{"formula": "tetragonal CoNi3Mn4", "sg": "P4/mmm, no. 123", "xc": "ML-DFT-r2SCAN", "C66 [GPa]": 99.1}
{"formula": "monoclinic ordered Sc3Se0.5S1.5", "sg": "P21/m, no. 11", "xc": "ML-DFT-r2SCAN", "C66 [GPa]": 54.2}
{"formula": "tetragonal OCu2Ga3", "sg": "P4/mmm, no. 123", "xc": "ML-DFT-r2SCAN", "C66 [GPa]": 46.3}
{"formula": "monoclinic LaIrZn11", "sg": "C2/m, no. 12", "xc": "ML-DFT-r2SCAN", "C66 [GPa]": 44.8}
{"formula": "orthorhombic AgPbPO4", "sg": "Pna21, no. 33", "xc": "ML-DFT-r2SCAN", "C66 [GPa]": 19.9}
{"formula": "orthorhombic DyNbO4", "sg": "Cmcm, no. 63", "xc": "ML-DFT-r2SCAN", "C66 [GPa]": 25.1}
{"formula": "Nd2Mg5Sn", "sg": "Cmcm", "xc": "ML-DFT-r2SCAN", "C66 [GPa]": 34.5}
{"formula": "monoclinic CoGaZnIn", "sg": "P2/m, no. 10", "xc": "ML-DFT-r2SCAN", "C66 [GPa]": 61.4}
{"formula": "orthorhombic La5Sc4In4", "sg": "Pca21, no. 29", "xc": "ML-DFT-r2SCAN", "C66 [GPa]": 30.4}
{"formula": "monoclinic MnAs2Se4", "sg": "C2/m, no. 12", "xc": "ML-r²SCAN+rVV10", "C66 [GPa]": 23.3}
{"formula": "tetragonal Hf2Pd2In", "sg": "P4/mbm, no. 127", "xc": "ML-DFT-r2SCAN", "C66 [GPa]": 65.1}
{"formula": "C8H10CaN2O7", "sg": "C2/c", "xc": "ML-r²SCAN+rVV10", "C66 [GPa]": 13.2}